Q: What does ML-r²SCANh give for BaZrN2 in R-3m (remark: without LO-TO splitting)?
A: The highest Γ-point phonon frequency is 579 cm⁻¹.

Task: estimate the ML-r²SCAN+rVV10 result for a neutral vacancy on the Sb sublattice in Na2CsSb in Pmmn (Sb-rich chemical potentials).
Answer: energy of formation 3.16 eV

Q: What does ML-DFT-HSE06 give for Ta2Ce3As3 in P6_3/mcm?
A: The estimated band-gap energy is 0.00 eV.

Task: estimate the ML-r²SCAN+rVV10 result for Zr7AgS14 in P-3.
Answer: heat of formation -1.69 eV/atom